Estimates, from a fitted model

# ML-estimated ΔH_f [eV/atom]; ML-estimated Young's modulus E [GPa]; ML-estimated Debye temperature [K]; ML-estimated atomic volume Ω [Å³/atom]; ML-estimated melting point [K]
SrH₂Br₂O: -1.79 35.1 220 18.8 711
Nb₂BiBr₁₃: -0.87 17.6 120 33 581
K₂Cd₂Br₃Cl₃: -1.62 27.2 180 28 703
WAu2: 0.19 192 250 16.3 1767
Nb₃SiH₂C₃Se₂: -0.58 127 360 13.4 1416
Dy5P3: -1.41 107 270 24 2223
Y₆Ho₃TaO₁₆: -3.84 195 450 14.0 2465
europium dibromide (EuBr₂): -2.38 32.5 160 32 1044